Machine-learning estimates for real and hypothetical materials

interface between Nb3Ti and amorphous Al2O3, interfacial oxygen 4.5 nm⁻² by ML-r²SCAN (remark: a learned potential made the glass) => unrelaxed W_sep 2.45 J/m^2
MgGa3GeP5 (P1) by ML-r²SCAN => ε_elec from r2SCAN 9.1
nickel diphosphide (NiP2) (Pbca), (010) surface by ML-PBEsol => surface energy 1.44 J/m^2
CuSnAlSi2S7 (10-10) surface (P6_1) by ML-r²SCAN => valence band maximum below the vacuum level 5.66 eV
palmierite-type Ba3V2O8(01-12) on a cubic SrO(100) substrate by ML-r2SCAN+rVV10 with HSE06 band edges => valence band offset Ev(Ba3V2O8) − Ev(SrO) -1.83 eV
NiZrTe3 (P6_3mc) by ML-r2SCAN+rVV10 => modulus of rigidity 19.4 GPa
amorphous Si69Co28Hf3 oxide by ML-r2SCAN+rVV10 (remark: a learned potential made the glass) => energy of formation ΔEf -2.75 eV atom⁻¹
CaCr3(P2O7)2 (10-2) surface (P2_1/c) by ML-r2SCAN+U+rVV10 => valence band maximum below the vacuum level 4.70 eV
Ag2Nb2O7 (C2/c) by ML-r2SCAN and HSE06 => ion-clamped dielectric constant 5.55
SnF2 (I4mm), (100) surface, from the bulk band edges by ML-r²SCAN => valence band maximum below the vacuum level 5.97 eV
Ba3Fe4Pd6Au (P4/nmm) by ML-r²SCAN => enthalpy of formation -0.27 eV atom⁻¹
MgSrGa (C2/m) by ML-r2SCAN, from the Fermi surface => average plasma frequency 3.61 eV
Ni(001) on ZrO2-ended BaZrO3(001) (cubic perovskite structure) by ML-r2SCAN+rVV10 (remark: this method failed a lab check) => interfacial work of separation 1.65 J/m^2
NbSe5 (100) surface (I-43m) by ML-RPBE => Ead of H using RPBE 0.35 eV
BaLiInSbP (C2/m) by ML-r2SCAN+rVV10 => effective hole mass 0.38 m_0
interface between crystalline Ta3ZrC4 and amorphous ZrO2 by ML-r²SCAN (remark: a learned potential made the glass; this method failed a lab check) => effective work function 3.86 eV
monoclinic Pt5Se4(001)/tetragonal CdZnTe2(100) [zincblende (110)], coincidence cell 3 by ML-r2SCAN+rVV10 with HSE06 band edges (remark: this method failed a lab check) => n-type barrier height 1.02 eV
amorphous Al17Te83 by ML-r2SCAN with HSE06's shift (remark: a learned potential made the glass; this method failed a lab check) => predicted optical band gap (Tauc) 0.69 eV
rhodium orthovanadate (RhVO4) (P4_3) by ML-r2SCAN+U => ion-clamped dielectric constant 12.3
hexagonal NbSi2(10-11)/orthorhombic Bi2S3(100) by ML-r2SCAN+rVV10 with HSE06 band edges (remark: this method failed a lab check) => n-type barrier height -0.06 eV
cubic BaMoO3(110)/orthorhombic SrZrO3(001) junction by ML-r2SCAN+rVV10 (remark: this method failed a lab check) => interfacial work of separation 2.93 J/m^2
Cmcm YGe3(010) on R-3m Sr2NBr(10-11) by ML-r2SCAN+rVV10 (remark: this method failed a lab check) => interfacial work of separation 1.00 J/m^2
CaPd6Au5 (Pmma) by ML-r²SCAN => predicted bandgap energy 0.00 eV
CoUI6 (P-31m) by ML-r2SCAN+rVV10 => effective hole mass 5.0 m_0
KxNa1−xNbO3 (x = 0.5)/CaZrO3 heterostructure, coherently strained to (001)-oriented CaZrO3 by an ML model of a dielectric-dependent hybrid with spin–orbit coupling (remark: this method failed a lab check) => conduction band offset Ec(CaZrO3) − Ec(K0.5Na0.5NbO3) 2.67 eV
BaMg2S3 (Immm), (010) surface, from the bulk band edges by ML-r2SCAN+rVV10 => valence band maximum below the vacuum level 5.20 eV
Co3W on amorphous Al2O3 with 4.5 O/nm² between them by ML-r²SCAN (remark: a learned potential made the glass; this method failed a lab check) => effective work function 4.98 eV
amorphous Al31Zn28Co24Sn17 oxide by ML-r²SCAN (remark: a learned potential made the glass) => low-frequency dielectric constant 11.9
Pd3B (100) surface (Pnma) by ML-r²SCAN => electron work function 4.71 eV
ordered Sr0.5Ca0.5F2 (I4_1/amd) by ML-r2SCAN+U => predicted bandgap energy 7.51 eV
SrMgZn2 (P6_3/mmc) by ML-r²SCAN => unscreened plasma frequency 4.84 eV
Ca4Mg4Fe3F22 (P-43m) by ML-r²SCAN => effective mass of electrons 9.6 m_0